Q: What does ML-r2SCAN+rVV10 give for the AlLiRb2P2(021) surface (space group Ibam)?
A: The γ_surf is 0.53 J/m^2.

Task: estimate the ML-r²SCAN result for the (101) surface of UGeSe (space group P4/nmm).
Answer: workfunction 4.59 eV

Q: What does ML-PBEsol with spin–orbit coupling give for Pd3SrP (space group P4/nmm)?
A: The bulk resistivity at room temperature is 72 μΩ cm.

Q: What does ML-r2SCAN+rVV10 give for a stack of two HfMnI monolayers (remark: this method failed a lab check)?
A: The work of separation is 0.324 J/m^2.

Q: What does ML-r2SCAN+rVV10 give for Ce(111)/LiYF4(112) (remark: this method failed a lab check)?
A: The work of separation is 0.74 J/m^2.

Q: What does ML-r2SCAN+rVV10 with HSE06 band edges give for Ibam Ba2ZnBi2(010) on R-3 CaPtF6(01-12)?
A: The valence band discontinuity ΔEv (positive if higher in the film) is 4.01 eV.

Q: What does ML-r²SCAN give for the AcPO4(21-30) surface (space group P31m)?
A: The IP is 6.41 eV.

Task: estimate the ML-r²SCAN result for the Pd3Mn(201) surface (space group Pmmn).
Answer: workfunction 4.72 eV